an In0.5Ga0.5P/In0.0625Al0.9375P heterostructure, strained to In0.25Al0.75P (001) was studied in ML-HSE06 with spin–orbit coupling (remark: this method failed a lab check), where its valence-band edge of In0.5Ga0.5P above that of In0.0625Al0.9375P equals 0.53 eV.
an Al0.5Ga0.5As0.125P0.875/GaP0.5625Sb0.4375 heterostructure, strained to GaAs (001) was studied in ML-HSE06 with spin–orbit coupling (remark: this method failed a lab check), where its valence-band edge of Al0.5Ga0.5As0.125P0.875 above that of GaP0.5625Sb0.4375 equals -0.89 eV.
CdS/In0.75Al0.25As0.9375P0.0625 on GaAs(110) was studied in ML-HSE06 with spin–orbit coupling (remark: this method failed a lab check), where its valence-band edge of CdS above that of In0.75Al0.25As0.9375P0.0625 equals -1.45 eV.
Within ML-HSE06 with spin–orbit coupling, an In0.6875Al0.3125As/In0.8125Al0.1875As heterostructure, strained to GaSb (001) (remark: this method failed a lab check) is found to have a valence-band edge of In0.6875Al0.3125As above that of In0.8125Al0.1875As of -0.01 eV.
Within ML-HSE06 with spin–orbit coupling, an In0.8125Al0.1875As/In0.1875Al0.8125As0.5625Sb0.4375 heterostructure, strained to InAs (110) (remark: this method failed a lab check) is found to have a valence-band edge of In0.8125Al0.1875As above that of In0.1875Al0.8125As0.5625Sb0.4375 of -0.13 eV.
an Al0.6875Ga0.3125Sb/Zn0.1875Mg0.8125Se0.75Te0.25 heterostructure, strained to GaAs (001) was studied in ML-HSE06 with spin–orbit coupling (remark: this method failed a lab check), where its valence-band edge of Al0.6875Ga0.3125Sb above that of Zn0.1875Mg0.8125Se0.75Te0.25 equals 1.84 eV.
Within ML-HSE06 with spin–orbit coupling, an In0.25Al0.75As0.125P0.875/AlAs0.625P0.375 heterostructure, strained to GaAs (110) (remark: this method failed a lab check) is found to have a valence-band edge of In0.25Al0.75As0.125P0.875 above that of AlAs0.625P0.375 of -0.10 eV.
In0.9375Al0.0625As/In0.875Al0.125As0.5Sb0.5 on InP0.75Sb0.25(110) was studied in ML-HSE06 with spin–orbit coupling (remark: this method failed a lab check), where its valence-band edge of In0.9375Al0.0625As above that of In0.875Al0.125As0.5Sb0.5 equals -0.53 eV.
Within ML-HSE06 with spin–orbit coupling, an Al0.5Ga0.5As/silicon heterostructure, strained to GaAs (001) (remark: this method failed a lab check) is found to have a valence-band edge of Al0.5Ga0.5As above that of Si of -0.17 eV.
Within ML-HSE06 with spin–orbit coupling, an InAs0.6875P0.3125/Al0.75Ga0.25As0.0625Sb0.9375 heterostructure, strained to InAs (001) (remark: this method failed a lab check) is found to have a valence-band edge of InAs0.6875P0.3125 above that of Al0.75Ga0.25As0.0625Sb0.9375 of -0.36 eV.
Within ML-HSE06 with spin–orbit coupling, a Si0.6875Ge0.3125/In0.25Ga0.75As0.5P0.5 heterostructure, strained to GaAs (110) (remark: this method failed a lab check) is found to have a valence-band edge of Si0.6875Ge0.3125 above that of In0.25Ga0.75As0.5P0.5 of 0.30 eV.
Within ML-HSE06 with spin–orbit coupling, an In0.3125Ga0.6875As/ZnS0.25Se0.0625Te0.6875 heterostructure, strained to GaAs (110) (remark: this method failed a lab check) is found to have a valence-band edge of In0.3125Ga0.6875As above that of ZnS0.25Se0.0625Te0.6875 of 0.22 eV.
In0.375Ga0.625As/In0.25Al0.75As on GaAs(001) was studied in ML-HSE06 with spin–orbit coupling (remark: this method failed a lab check), where its valence-band edge of In0.375Ga0.625As above that of In0.25Al0.75As equals 0.46 eV.
Within ML-HSE06 with spin–orbit coupling, an In0.125Al0.4375Ga0.4375N/In0.0625Al0.0625Ga0.875N heterostructure, strained to GaN (0001) (remark: this method failed a lab check) is found to have a valence-band edge of In0.125Al0.4375Ga0.4375N above that of In0.0625Al0.0625Ga0.875N of -0.17 eV.
an Al0.375Ga0.625As0.8125Sb0.1875/In0.125Al0.875As heterostructure, strained to GaAs (001) was studied in ML-HSE06 with spin–orbit coupling (remark: this method failed a lab check), where its valence-band edge of Al0.375Ga0.625As0.8125Sb0.1875 above that of In0.125Al0.875As equals 0.57 eV.
Within ML-HSE06 with spin–orbit coupling, an Al0.8125Ga0.1875As0.75Sb0.25/Al0.4375Ga0.5625As0.8125P0.1875 heterostructure, strained to InP (001) (remark: this method failed a lab check) is found to have a valence-band edge of Al0.8125Ga0.1875As0.75Sb0.25 above that of Al0.4375Ga0.5625As0.8125P0.1875 of 0.01 eV.
Within ML-HSE06 with spin–orbit coupling, In0.0625Ga0.9375As0.6875Sb0.3125/AlAs0.375Sb0.625 on InP(001) (remark: this method failed a lab check) is found to have a valence-band edge of In0.0625Ga0.9375As0.6875Sb0.3125 above that of AlAs0.375Sb0.625 of 0.24 eV.
an In0.1875Ga0.8125Sb/In0.875Al0.125As0.875Sb0.125 heterostructure, strained to InAs (001) was studied in ML-HSE06 with spin–orbit coupling (remark: this method failed a lab check), where its valence-band edge of In0.1875Ga0.8125Sb above that of In0.875Al0.125As0.875Sb0.125 equals 0.61 eV.
In0.1875Ga0.8125As0.5625P0.4375/AlAs on In0.375Al0.625As(001) was studied in ML-HSE06 with spin–orbit coupling (remark: this method failed a lab check), where its valence-band edge of In0.1875Ga0.8125As0.5625P0.4375 above that of AlAs equals 0.42 eV.
Within ML-HSE06 with spin–orbit coupling, In0.25Ga0.75As/In0.625Al0.375P on AlSb(110) (remark: this method failed a lab check) is found to have a valence-band edge of In0.25Ga0.75As above that of In0.625Al0.375P of 0.49 eV.
Within ML-HSE06 with spin–orbit coupling, an indium arsenide/In0.6875Al0.3125As heterostructure, strained to InP (001) (remark: this method failed a lab check) is found to have a valence-band edge of InAs above that of In0.6875Al0.3125As of 0.25 eV.
an In0.25Ga0.75As/aluminum antimonide heterostructure, strained to GaAs (001) was studied in ML-HSE06 with spin–orbit coupling (remark: this method failed a lab check), where its valence-band edge of In0.25Ga0.75As above that of AlSb equals -0.62 eV.
Within ML-HSE06 with spin–orbit coupling, In0.125Al0.3125Ga0.5625As/GaAs0.5P0.5 on ZnSe(001) (remark: this method failed a lab check) is found to have a valence-band edge of In0.125Al0.3125Ga0.5625As above that of GaAs0.5P0.5 of 0.04 eV.
Within ML-HSE06 with spin–orbit coupling, Al0.1875Ga0.8125As/GaAs on InAs(001) (remark: this method failed a lab check) is found to have a valence-band edge of Al0.1875Ga0.8125As above that of GaAs of -0.09 eV.
a ZnSe0.3125Te0.6875/In0.25Ga0.75As0.5625Sb0.4375 heterostructure, strained to GaSb (110) was studied in ML-HSE06 with spin–orbit coupling (remark: this method failed a lab check), where its valence-band edge of ZnSe0.3125Te0.6875 above that of In0.25Ga0.75As0.5625Sb0.4375 equals -0.65 eV.
Within ML-HSE06 with spin–orbit coupling, Al0.875Ga0.125As0.625P0.375/InP on InP(001) (remark: this method failed a lab check) is found to have a valence-band edge of Al0.875Ga0.125As0.625P0.375 above that of InP of 0.09 eV.
Si0.875Ge0.125/Si on Si0.5Ge0.5(001) was studied in ML-HSE06 with spin–orbit coupling (remark: this method failed a lab check), where its valence-band edge of Si0.875Ge0.125 above that of Si equals 0.06 eV.
Within ML-HSE06 with spin–orbit coupling, an AlAs0.4375Sb0.5625/Zn0.4375Cd0.3125Mg0.25S0.125Se0.875 heterostructure, strained to InP (001) (remark: this method failed a lab check) is found to have a valence-band edge of AlAs0.4375Sb0.5625 above that of Zn0.4375Cd0.3125Mg0.25S0.125Se0.875 of 1.30 eV.
Within ML-HSE06 with spin–orbit coupling, an In0.5625Ga0.4375As/Al0.75Ga0.25As0.5Sb0.5 heterostructure, strained to InP (001) (remark: this method failed a lab check) is found to have a valence-band edge of In0.5625Ga0.4375As above that of Al0.75Ga0.25As0.5Sb0.5 of -0.05 eV.
In0.1875Al0.75Ga0.0625Sb/AlSb on InP(001) was studied in ML-HSE06 with spin–orbit coupling (remark: this method failed a lab check), where its valence-band edge of In0.1875Al0.75Ga0.0625Sb above that of AlSb equals 0.19 eV.
an aluminum antimonide/In0.25Al0.75As0.75Sb0.25 heterostructure, strained to InAs (001) was studied in ML-HSE06 with spin–orbit coupling (remark: this method failed a lab check), where its valence-band edge of AlSb above that of In0.25Al0.75As0.75Sb0.25 equals 0.21 eV.
Al0.125Ga0.875As0.5625P0.4375/In0.6875Al0.0625Ga0.25P on GaAs(001) was studied in ML-HSE06 with spin–orbit coupling (remark: this method failed a lab check), where its valence-band edge of Al0.125Ga0.875As0.5625P0.4375 above that of In0.6875Al0.0625Ga0.25P equals 0.23 eV.